crystal  method  remark  refractive index at 633 nm
LaZrSiON glass (20.4 at.% La, 12.1 at.% Zr, 5.3 at.% Si, 56 at.% O and 6.2 at.% N)  ML-r²SCAN with HSE06's shift  a learned potential made the glass; this method failed a lab check  2.097
amorphous Sn48W37Al15 oxide  ML-r²SCAN with HSE06's shift  a learned potential made the glass; this method failed a lab check  1.937
silicon lanthanum hafnium aluminum oxide glass (La/(Si+La+Hf+Al) = 0.26, Hf/(Si+La+Hf+Al) = 0.24, Al/(Si+La+Hf+Al) = 0.15)  ML-r²SCAN with HSE06's shift  a learned potential made the glass; this method failed a lab check  1.817
niobium yttrium oxide glass (Y/(Nb+Y) = 0.2)  ML-r²SCAN with HSE06's shift  a learned potential made the glass; this method failed a lab check  2.121
amorphous Ga75Sc25 oxynitride with 47% N  ML-r²SCAN with HSE06's shift  a learned potential made the glass; this method failed a lab check  2.212
silicon aluminum germanium oxide glass (Al/(Si+Al+Ge) = 0.18, Ge/(Si+Al+Ge) = 0.09)  ML-r²SCAN with HSE06's shift  a learned potential made the glass; this method failed a lab check  1.496
SiLaON glass (39.2 at.% Si, 1.2 at.% La, 18.5 at.% O and 41.1 at.% N)  ML-r²SCAN with HSE06's shift  a learned potential made the glass; this method failed a lab check  1.897
amorphous Ti50N50 oxide  ML-r²SCAN with HSE06's shift  a learned potential made the glass; this method failed a lab check  2.107
amorphous Ti76Nb24 oxide  ML-r²SCAN with HSE06's shift  a learned potential made the glass; this method failed a lab check  2.386
hafnium lanthanum zirconium oxide glass (La/(Hf+La+Zr) = 0.3, Zr/(Hf+La+Zr) = 0.26)  ML-r²SCAN with HSE06's shift  a learned potential made the glass; this method failed a lab check  2.095
HfSiZrON glass (23.7 at.% Hf, 10 at.% Si, 3.3 at.% Zr, 40.9 at.% O and 22 at.% N)  ML-r²SCAN with HSE06's shift  a learned potential made the glass; this method failed a lab check  2.204
amorphous Si79Cu21 at 2.448 g/cm³  ML-r²SCAN with HSE06's shift  a learned potential made the glass; this method failed a lab check  3.86